Task: estimate the ML-r2SCAN with HSE06 band edges result for ZrGe/AlGaN2(000-1) (remark: this method failed a lab check).
Answer: electron Schottky barrier 1.5 eV

Q: What does ML-r2SCAN+rVV10 with HSE06 band edges give for the trigonal CaIr2P2(10-10)/double perovskite Ca3WO6(10-1) heterojunction?
A: The valence band offset (CaIr2P2 relative to Ca3WO6) is 3.8 eV.

Q: What does ML-r²SCAN give for Ni1 P2 Sc8 (space group #12)?
A: The plasma frequency is 1.6 eV.

Q: What does ML-r2SCAN+rVV10 give for Pb1 Pd1 S3 (space group #63)?
A: The shear modulus is 24 GPa.

Task: estimate the ML-r²SCAN result for ScNi2Zr (space group Fm-3m).
Answer: resistivity ρ at 300 K 23 uOhm cm

Q: What does ML-r²SCAN give for a neutral vacancy on the O sublattice in Cu1 O6 Sc1 Y2 (space group #2) (O-rich regime)?
A: The energy of formation is 2.1 eV.

Q: What does ML-r²SCAN give for a-Hf0.49Y0.21La0.17Al0.13O1.745 (remark: a learned potential made the glass)?
A: The static dielectric constant is 19.

Q: What does ML-PBEsol give for the (130) surface of ZrTaSi3 (space group Cmcm)?
A: The surface formation energy is 1.8 J m-2.

Q: What does ML-r²SCAN give for Ir3 Sm7 (space group #186)?
A: The plasma frequency is 1.7 eV.

Q: What does ML-r²SCAN give for Eu/ZnO(10-10)?
A: The interface energy E_int is -5.2 J m-2.

Task: estimate the ML-r2SCAN, quasi-harmonic to first order result for Al2 Ga1 In1 O6 (space group #15).
Answer: α_V/3 at 300 K (r2SCAN) 5 10⁻⁶/K

Q: What does ML-HSE06 give for the (111) surface of SrF2 (space group Fm-3m) (from the bulk band edges)?
A: The ionization potential is 9.4 eV.

Task: estimate the ML-r2SCAN+rVV10 with HSE06 band edges result for the hexagonal InGaO3(0001)/rhombohedral SnSb2Te4(0001) heterojunction.
Answer: valence band offset (InGaO3 relative to SnSb2Te4) -3.3 eV

Task: estimate the ML-r²SCAN result for amorphous Mg56La30Sb14 oxide (remark: a learned potential made the glass).
Answer: formation energy per atom -2.9 eV per atom

Q: What does ML-r²SCAN give for B7 Fe4 Ga2 Mn1 V10 (space group #160)?
A: The resistivity ρ at 300 K is 66 uOhm cm.

Task: estimate the ML-r²SCAN result for Ba3 Mo1 N4 (space group #61).
Answer: hole mass 7 m0

Q: What does ML-HSE06 give for a native O interstitial in At1 O2 Ra1 Sb1 (space group #63) (remark: further charges may be stable)?
A: The donor level (0/1+) above E_v is 0.3 eV.

Task: estimate the ML-r2SCAN+U+rVV10 result for Cl14 Cu3 Fe2 K1 Y1 (space group #2).
Answer: hole mass 10 m0

Q: What does ML-DD-RSH-CAM give for a H interstitial in Cl3 Nb1 Se1 (space group #13) (remark: further charges may be stable)?
A: The donor level (0/1+) above E_v is 1.2 eV.

Task: estimate the ML-r²SCAN result for the (10-12) surface of Gd1 In1 Pt1 (space group #194).
Answer: work function 3.6 eV

Task: estimate the ML-r2SCAN+rVV10 with HSE06 band edges result for 1L-ZrSe3/NiSi2(111) (remark: this method failed a lab check).
Answer: electron Schottky barrier 0.4 eV

Task: estimate the ML-r²SCAN result for Co4 Mo1 (space group #87).
Answer: incompressibility 215 GPa

Q: What does ML-HSE06+SOC give for an In0.1875Ga0.8125As0.6875Sb0.3125/MgSe heterostructure grown on GaSb(001) (remark: this method failed a lab check)?
A: The conduction band offset (MgSe relative to In0.1875Ga0.8125As0.6875Sb0.3125) is 1.0 eV.

Q: What does ML-r²SCAN give for Pa4 Ru7 Sb6 (space group #229)?
A: The shear modulus is 81 GPa.